{"compound": "BaMg3Zn2", "space_group": "P6/mmm", "method": "ML-r²SCAN", "lowest volume plasmon energy Ep [eV]": 9.8}